ML-r²SCAN shifted to the HSE06 gap gives BaAuH (P4/nmm) a predicted absorption onset relative to the band gap of 0.576 eV. ML-r²SCAN+U+rVV10 shifted to the HSE06 gap gives Ga<sub>2</sub>Cr<sub>3</sub>F<sub>8</sub> (P-1) a predicted absorption onset relative to the band gap of 0.108 eV. ML-r²SCAN shifted to the HSE06 gap predicts that RbAlEuP2O8(OH) (P21/c) has a predicted absorption onset relative to the band gap of 0.011 eV. ML-r²SCAN+rVV10 shifted to the HSE06 gap predicts that C<sub>13</sub>H<sub>21</sub>BrGa<sub>2</sub>O (P-1) has a predicted absorption onset relative to the band gap of 0.069 eV. ML-r²SCAN+rVV10 shifted to the HSE06 gap predicts that ZnH<sub>33</sub>C<sub>23</sub>N<sub>3</sub>O<sub>9</sub> (C2/c) has a predicted absorption onset relative to the band gap of 0.077 eV. ML-r²SCAN shifted to the HSE06 gap predicts that CoYO<sub>3</sub> (P-1) has a predicted absorption onset relative to the band gap of 0.108 eV. ML-r²SCAN shifted to the HSE06 gap gives SrV2SiO8 (P-3) a predicted absorption onset relative to the band gap of 0.114 eV. ML-r²SCAN shifted to the HSE06 gap gives CsKCuF<sub>6</sub> (Cm) a predicted absorption onset relative to the band gap of 0.061 eV. ML-r²SCAN shifted to the HSE06 gap gives NbAlNi<sub>2</sub>O<sub>5</sub>F<sub>2</sub> (P4/nmm) a predicted absorption onset relative to the band gap of 0.530 eV. ML-r²SCAN shifted to the HSE06 gap predicts that AlScAg2S4 (P-3m1) has a predicted absorption onset relative to the band gap of 0.580 eV. ML-r²SCAN+rVV10 shifted to the HSE06 gap predicts that Ba<sub>4</sub>SbAsI<sub>2</sub> (Pmma) has a predicted absorption onset relative to the band gap of 0.107 eV. ML-r²SCAN shifted to the HSE06 gap predicts that AcNiIO<sub>6</sub> (P312) has a predicted absorption onset relative to the band gap of 0.548 eV. ML-r²SCAN shifted to the HSE06 gap gives RbAl<sub>2</sub>F<sub>8</sub> (R3m) a predicted absorption onset relative to the band gap of 0.049 eV. ML-r²SCAN+rVV10 shifted to the HSE06 gap predicts that SrBeBr<sub>4</sub> (I4<sub>1</sub>/a) has a predicted absorption onset relative to the band gap of 0.098 eV. ML-r²SCAN shifted to the HSE06 gap gives CsLiSnF6 (P-31c) a predicted absorption onset relative to the band gap of 0.263 eV. ML-r²SCAN+U shifted to the HSE06 gap predicts that V3GaRh2F15 (P1) has a predicted absorption onset relative to the band gap of 0.032 eV. ML-r²SCAN+rVV10 shifted to the HSE06 gap predicts that RbGaAs (C2/m) has a predicted absorption onset relative to the band gap of 0.322 eV. ML-r²SCAN+U shifted to the HSE06 gap predicts that YHfGaMo2O8 (P21) has a predicted absorption onset relative to the band gap of 0.127 eV. ML-r²SCAN+rVV10 shifted to the HSE06 gap gives C<sub>6</sub>H<sub>6</sub>Te<sub>5</sub> (P2<sub>1</sub>/c) a predicted absorption onset relative to the band gap of 0.120 eV. ML-r²SCAN+rVV10 shifted to the HSE06 gap gives Na<sub>4</sub>P<sub>2</sub>PdS<sub>11</sub> (P4/mnc) a predicted absorption onset relative to the band gap of 0.254 eV. ML-r²SCAN shifted to the HSE06 gap gives Ra<sub>2</sub>Sn<sub>5</sub>Pb<sub>4</sub>F<sub>32</sub> (I-42d) a predicted absorption onset relative to the band gap of 0.190 eV. ML-r²SCAN+rVV10 shifted to the HSE06 gap predicts that Ca<sub>6</sub>As<sub>2</sub>PN (P2<sub>1</sub>/c) has a predicted absorption onset relative to the band gap of 0.155 eV. ML-r²SCAN+rVV10 shifted to the HSE06 gap predicts that Bi<sub>2</sub>Pt<sub>3</sub>S<sub>6</sub> (P-3m1) has a predicted absorption onset relative to the band gap of 0.357 eV. ML-r²SCAN+rVV10 shifted to the HSE06 gap predicts that Rb<sub>4</sub>SbNp<sub>3</sub>Te<sub>8</sub> (R-3m) has a predicted absorption onset relative to the band gap of 0.161 eV. ML-r²SCAN+rVV10 shifted to the HSE06 gap predicts that Ta2VS6 (Cm) has a predicted absorption onset relative to the band gap of 0.052 eV. ML-r²SCAN shifted to the HSE06 gap predicts that NbP<sub>4</sub>O<sub>12</sub> (C2/c) has a predicted absorption onset relative to the band gap of 0.119 eV. ML-r²SCAN+U shifted to the HSE06 gap predicts that Al16V8SbMo7O48 (P1) has a predicted absorption onset relative to the band gap of 0.062 eV. ML-r²SCAN+rVV10 shifted to the HSE06 gap predicts that Cs<sub>5</sub>I<sub>2</sub>Cl<sub>3</sub> (C2/m) has a predicted absorption onset relative to the band gap of 0.126 eV. ML-r²SCAN shifted to the HSE06 gap gives K<sub>4</sub>(H<sub>3</sub>PO<sub>4</sub>)(HSO<sub>4</sub>)<sub>2</sub>(SO<sub>4</sub>) (P-1) a predicted absorption onset relative to the band gap of 1.064 eV. ML-r²SCAN shifted to the HSE06 gap gives Rb<sub>2</sub>YMg<sub>3</sub>AgF<sub>12</sub> (Fm-3m) a predicted absorption onset relative to the band gap of 1.612 eV. ML-r²SCAN+U+rVV10 shifted to the HSE06 gap predicts that KCu<sub>2</sub>TcCl<sub>8</sub> (P-1) has a predicted absorption onset relative to the band gap of 0.038 eV. ML-r²SCAN+rVV10 shifted to the HSE06 gap gives Si<sub>9</sub>H<sub>11</sub>NO<sub>6</sub>S (P-1) a predicted absorption onset relative to the band gap of 0.113 eV.